Calculated results with some random noise added

approximate HSE06 hybrid DFT run on cubic gallium arsenide, Se(As)–S(As) complex finished: binding energy Eb (S(As)^{1+} + Se(As)^{1+} -> (S(As)–Se(As))^{2+}, positive if bound) = -0.5 eV
approximate HSE06 hybrid DFT run on HfZrO4 (Pc), La on Hf's site next to N on O's site, an ordered alloy finished: transition level (2+/0) above Ev = 2 eV
approximate HSE06 hybrid DFT run on wurtzite gallium nitride, Li(Ga)–Fe(Ga) complex finished: binding energy Eb (Fermi level at the valence band maximum, positive if bound) = 0.34 eV
approximate HSE06 hybrid DFT run on alpha-alumina, Y(Al)–Cl(O) complex finished: binding energy Eb (Cl(O)^{1+} + Y(Al)^{0} -> (Cl(O)–Y(Al))^{1+}, positive if bound) = 0.72 eV